Properties predicted by machine learning (not first-principles results):

* InRa2Sb2F [No. 132]: ML-r²SCAN predicted volume deformation potential of the minimum direct band gap 0.36 eV
* Co4Cs7F15 [No. 14]: ML-r²SCAN predicted volume deformation potential of the minimum direct band gap 0.81 eV
* NbCrSr2Se6 [No. 12]: ML-r²SCAN predicted volume deformation potential of the minimum direct band gap 1.68 eV
* YO2H2F [No. 11]: ML-r²SCAN predicted volume deformation potential of the minimum direct band gap -2.72 eV
* TiMg3Se5 [No. 115]: ML-r²SCAN+rVV10 predicted volume deformation potential of the minimum direct band gap 0.12 eV
* CaFe4LaO7 [P21]: ML-r²SCAN+U predicted volume deformation potential of the minimum direct band gap 1.34 eV
* silver(I) nitrate [No. 63]: ML-r²SCAN predicted volume deformation potential of the minimum direct band gap 1.28 eV
* TiLiCl3 [No. 12]: ML-r²SCAN+U+rVV10 predicted volume deformation potential of the minimum direct band gap 1.15 eV
* FeLa2Te4 [No. 2]: ML-r²SCAN+rVV10 predicted volume deformation potential of the minimum direct band gap 0.93 eV
* K5Cu3O4 [Cmc21]: ML-r²SCAN+U predicted volume deformation potential of the minimum direct band gap -2.02 eV
* AsP2S3N3 [No. 14]: ML-r²SCAN+rVV10 predicted volume deformation potential of the minimum direct band gap 0.48 eV
* C12H15N3O [P-1]: ML-r²SCAN+rVV10 predicted volume deformation potential of the minimum direct band gap 0.90 eV
* C26H22ZnN4O10 [No. 2]: ML-r²SCAN+rVV10 predicted volume deformation potential of the minimum direct band gap 0.98 eV
* K2SeF6 [No. 164]: ML-r²SCAN predicted volume deformation potential of the minimum direct band gap 0.30 eV
* Ba4Mn3O10 [Cmce]: ML-r²SCAN+U predicted volume deformation potential of the minimum direct band gap -1.55 eV
* SrV2O8Se [No. 62]: ML-r²SCAN predicted volume deformation potential of the minimum direct band gap 0.11 eV
* strontium metavanadate [No. 21]: ML-r²SCAN predicted volume deformation potential of the minimum direct band gap 0.33 eV
* chalcopyrite-type zinc tin antimonide: ML-r²SCAN+rVV10 predicted volume deformation potential of the minimum direct band gap -5.45 eV
* BeZn3Te4 [No. 121]: ML-r²SCAN+rVV10 predicted volume deformation potential of the minimum direct band gap -3.46 eV
* Pb3OF5 [No. 31]: ML-r²SCAN+U predicted volume deformation potential of the minimum direct band gap 1.47 eV
* SrLi8Gd3Mo3O18 [C2/c]: ML-r²SCAN+U predicted volume deformation potential of the minimum direct band gap 0.88 eV
* Zn3InAlN4 [I-4m2]: ML-r²SCAN predicted volume deformation potential of the minimum direct band gap -3.36 eV
* Mn3Ti3MgGeTeO14 [No. 156]: ML-r²SCAN+U predicted volume deformation potential of the minimum direct band gap 1.09 eV
* VCsPS5 [No. 2]: ML-r²SCAN+rVV10 predicted volume deformation potential of the minimum direct band gap 0.47 eV